# Properties predicted by machine learning for known or invented materials (not first-principles results)

ML-r2SCAN run on Ca2Cr5Ga2 [#123] finished: minimum Drude plasma frequency over polarization directions = 1.5 eV
ML-r2SCAN run on K3NaMo2O8 [P-1] finished: Young's modulus of elasticity = 39 GPa
ML-r2SCAN+rVV10 run on PdPoO3 [#12] finished: highest phonon frequency ω_max = 675 cm^-1
ML-r2SCAN+U run on ZnNiO2 [#12] finished: phonon free energy at 100 K = 56 meV/atom
ML-r2SCAN+rVV10 run on DyAgIr2 [#63] finished: Young's modulus of elasticity = 179 GPa
ML-r2SCAN run on Ca3La4Mg4 [#71] finished: Fermi-level density of states = 1.0 per eV per atom
ML-r2SCAN run on Nd2Ru3Al [#194] finished: min. plasma freq. = 3.0 eV
ML-r2SCAN+rVV10 run on HfIn2SiTe [#129] finished: elastic stiffness C11 = 127 GPa
ML-r2SCAN run on BaPtAl3 [#107] finished: imaginary dielectric function ε2 (interband only) at 1 eV = 38
ML-r2SCAN run on La6Pt5Ga [#71] finished: imaginary dielectric function ε2 (interband only) at 1 eV = 26
ML-r2SCAN+rVV10 run on Cs9SnTe6 [#87] finished: imaginary dielectric function ε2 (interband only) at 1.25 eV = 0.41
ML-r2SCAN+U run on Bi2WMnO6 [#146] finished: net spin moment = 0.00 μB/atom
ML-r2SCAN run on Li2MgZn3Re2O12 [#1], at T = 300 K finished: percentage contribution of tunneling to thermal conductivity = 21
ML-r2SCAN and HSE06 run on BaGd2Ge3O10 [#11] finished: wavenumber of the most intense infrared band = 692 cm^-1
ML-r2SCAN run on Sr2Ba3SF8 [#164] finished: cohesive energy = 5.3 eV per atom
ML-r2SCAN run on Zn3GaN3 [#14] finished: ρ_calc = 6.3 g/cm3